Estimates from a network trained on simulations for real and hypothetical materials (not first-principles results).

* Ba4ScIn2AuO9 (P-1): ML-DFT (r2SCAN) birefringence 0.074